According to ML-r²SCAN, MgPdAgZn (F-43m, #216) has a plasma frequency of 8.48 eV.
At the ML-HSE level, a Sc substitutional on Si (Sc_Si) in K6Si2O7 (P21/c, #14) (remark: further charges may be stable) shows a transition level above valence band (0/-1) of 1.69 eV.
According to ML-r²SCAN, Ba4PdPt3 (001) (Pmm2, #25) has a work function of 1.98 eV.
At the ML-r²SCAN level, Hf2WSi3 (Amm2, #38) shows a bulk modulus of 184 GPa.